According to ML-r2SCAN, La₂Pd₆As (space group C2/m) has an estimated bandgap energy of 0.00 eV.
At the ML-r2SCAN and r2SCAN+rVV10 level, KRb₂ScSi₃Bi₂S₁₀ (space group P-3m1) shows a static k value of 12.5.
According to ML-r2SCAN+rVV10, amorphous P85Si15 oxynitride with 32% N (remark: a learned potential made the glass) has a formation energy E_f of -1.86 eV atom⁻¹.
According to ML-r2SCAN+U, MgCrO3 (space group P-1) has an E_f of -2.43 eV atom⁻¹.
According to ML-r2SCAN+U, K6Li2Sc2Mn6HF25 (space group C2/m) has an estimated bandgap energy of 4.10 eV.
According to ML-r2SCAN+U+rVV10, CoThCl6 (space group P-31c) has an E_f of -1.90 eV atom⁻¹.
According to ML-r2SCAN, quasi-harmonic to first order, TaCoC₂ (space group P4/nmm) has an average linear CTE at 300 K (r2SCAN) of 6.0 10⁻⁶/K.
According to ML-r2SCAN+rVV10, the Ta (110)–NiGe (011) (MnP type) interface (remark: this method failed a lab check) has a work of interfacial separation per unit area of 3.63 J/m².